Estimated by a model fitted to DFT

Formula, Symmetry, Case, Functional, Remark, Result
α-Al2O3, "R-3c, #167", tungsten-silicon pair (WAl–SiAl), ML-estimated DFT-HSE06, shallow levels aren't counted, transition level ε(0/-1) measured down from the CBM 1.56 eV
HfZrO4, "Pc, #7", "oxygen-gallium pair (O_i–Ga_Zr), an ordered alloy", estimated DFT-HSE06, shallow levels aren't counted, transition level ε(+2/+1) measured from the VBM 0.68 eV